We used a machine-learned model to estimate what the named method would give for every value below; these are not calculations or measurements. Some random noise has been added.

In surrogate r2SCAN, the segregation energy per dopant atom associated with an interface between Mo3Si and Ge(110) containing an interstitial Mo atom (remark: an idealized interface) is -3.0 eV.
Going by surrogate r2SCAN, the interface segregation energy for the Mn_i defect at an interface site in the Er3Si5/Si(110) stack (remark: an idealized interface) should be about -2.5 eV.
Surrogate r2SCAN | the Sn-on-Si substitution where amorphous SnO2 meets Si(001) (remark: an idealized interface; a learned potential made the glass) | segregation energy (dopant energy at the best interface site minus that inside the semiconductor) | about -0.2 eV
According to surrogate r2SCAN, the bulk-to-interface transfer energy (dopant energy at the best interface site minus that in the semiconductor) for interstitial F at the interface of V3Pd on Si(111) (remark: an idealized interface) equals -2.1 eV.
For the Zn_Si substitutional defect at the boundary between Si(001) and a film of amorphous Ga2O3 (remark: an idealized interface; a learned potential made the glass), the surrogate r2SCAN energy of segregation (dopant at the optimal interface site minus dopant in the semiconductor) is about 0.02 eV.
Property: segregation energy per dopant atom; system: an interstitial Ti atom in the interfacial region of amorphous Hf0.5Zr0.5O1.45N0.36/Si(001) (remark: an idealized interface; a learned potential made the glass); surrogate r2SCAN value: -2.5 eV.
With surrogate r2SCAN, the segregation energy per dopant atom for Bi substituting for Si sitting between the K film and the SiGe(110) surface (remark: an idealized interface) is about -1.29 eV.
For a single Hf interstitial at the interface that SiGe(001) forms with amorphous Ca0.8Ge0.2O1.2 (remark: an idealized interface; a learned potential made the glass), the surrogate r2SCAN segregation energy is -3.8 eV.
With the surrogate r2SCAN functional, the dopant segregation energy (positive if the dopant prefers the semiconductor interior to every interface site) for the Ni_i defect at the K/Si(111) interface (remark: an idealized interface) works out to -0.48 eV.
The surrogate r2SCAN number for the segregation energy (final minus initial energy as the dopant leaves the semiconductor interior for the best interface site) of Bi occupying one Ge site at the VSi2/Ge(110) interface (remark: an idealized interface) is -1.61 eV.
